Learned estimates of DFT results for known or invented materials (not calculations)

Crystal & Symmetry & Method & Average linear thermal expansivity at T = 300 K [ppm/°C] \\
\hline
Sr3Pd2Bi4 & R3m & ML-r²SCAN & 16 \\